Machine-learning estimates, not calculations

ML-estimated HSE06 run on monoclinic ZrO2, complex of Sr in place of one Zr atom and a missing Zr atom (remark: shallow levels aren't counted) finished: -2/-4 thermodynamic level (from VBM) = 2.2 eV
ML-HSE06 run on rhombohedral LaAlO3, Re at a site normally held by Al and Zr on the Al sublattice side by side (remark: shallow levels aren't counted) finished: ε(+4/+3) above the valence band maximum = 2.09 eV
ML-HSE06 run on HfZrO4 in Pc, O on Zr's site next to a vacancy of Zr, an ordered alloy (remark: shallow levels aren't counted) finished: thermodynamic charge transition level (-5/-6) from the valence band = 3.79 eV
ML-predicted HSE06 run on zinc-blende ZnS, nearest-neighbor pair of an extra, interstitial Fe atom and Sn on the Zn site (remark: shallow levels aren't counted) finished: transition level above valence band (0/-2) = 3.28 eV
ML-HSE06 run on diamond, substitutional Si on the C site adjacent to the C interstitial (remark: shallow levels aren't counted) finished: transition level above valence band (+1/0) = 1.18 eV
ML-HSE06 run on monoclinic HfO2, Cd on Hf's site next to F on O's site (remark: shallow levels aren't counted) finished: 0/-1 level, VBM-referenced = 0.88 eV
ML-predicted HSE06 run on hexagonal BN, Be in place of one B atom paired with a Ni atom at an interstitial site (remark: shallow levels aren't counted) finished: transition level above valence band (+1/0) = 1.6 eV
ML-HSE06 run on zinc-blende InP in F-43m, substitutional Ta on the In site directly beside the As_In substitutional defect (remark: shallow levels aren't counted) finished: ε(+2/+1) referenced to the valence band edge = 0.96 eV
ML-predicted HSE06 run on 4H-SiC, single Zn atom replacing Si immediately neighbouring the C monovacancy (remark: shallow levels aren't counted) finished: E(+1/0) − E_VBM = 0.18 eV
estimated HSE06 run on diamond-cubic Ge in Fd-3m, nearest-neighbour configuration of the Zn_Ge substitutional defect and the Ge monovacancy (remark: shallow levels aren't counted) finished: energy of the -2/-3 transition above the valence band top = 0.64 eV
ML-HSE06 run on β-Ga2O3, one Re atom in place of a host Ga atom paired with Mg occupying one Ga site at nearest-neighbour distance (remark: shallow levels aren't counted) finished: +1/0 level relative to the VBM = 2.9 eV
surrogate HSE06 run on litharge-type SnO, complex of a C_O substitution and a vacant O site (remark: shallow levels aren't counted) finished: energy of the +4/0 transition above the valence band top = 0.27 eV
ML-estimated HSE06 run on orthorhombic Si2N2O, oxygen substituting for nitrogen paired with an extra, interstitial chromium atom (remark: shallow levels aren't counted) finished: transition level above valence band (0/-1) = 4.23 eV
ML-estimated HSE06 run on alpha-Al2O3 in R-3c, C_Al-S_O pair (remark: shallow levels aren't counted) finished: position of the +1/0 level above the VBM = 4.87 eV
surrogate HSE06 run on A-La2O3, C on La's site next to N on O's site (remark: shallow levels aren't counted) finished: ε(-2/-4) − E_V = 4.33 eV
ML-predicted HSE06 run on 2H-WS2 in P63/mmc, complex of substitutional Br on the S sublattice and a Cu_i interstitial (remark: shallow levels aren't counted) finished: energy of the +2/+1 transition above the valence band top = 0.76 eV